Estimates for ideal, clean interfaces

{"compound": "CuZn(110) on Ni2Si(101) (Co2Si structure)", "method": "ML-predicted r²SCAN+rVV10", "remark": "this method has passed no lab check, and failed one on pairs that react", "ideal work of separation (W_sep) [J/m²]": 3.1}